Surrogate-model predictions

| formula | system | functional | binding energy (positive if they attract) (Sc_Si(0) + O_i(+1) → Sc_Si–O_i(+1)) [eV] |
|---|---|---|---|
| 4H-SiC | O interstitial beside Sc on the Si site | surrogate HSE06 | 1.5 |